Rough figures, taken from calculations and perturbed at random

compound & case & method & remark & result \\
\hline
hexagonal La2O3 & F occupying one O site directly beside Ge on the La sublattice & approximate HSE06 & a level of F_O(0) may be missing & binding energy for all-neutral constituents 2.65 eV \\
polar orthorhombic HfO2 & first-neighbour pair formed by the O interstitial and the Zr-on-Hf substitution & approximate HSE06 & - & binding energy in the neutral charge state 0.03 eV \\